tetragonal rhodium chromium telluride (Rh2CrTe) in I4/mmm by ML-r²SCAN => predicted band gap Eg 0.00 eV
tetragonal barium platinum arsenide (Ba2PtAs2) in I4/mmm by ML-r²SCAN => E_form -1.15 eV atom⁻¹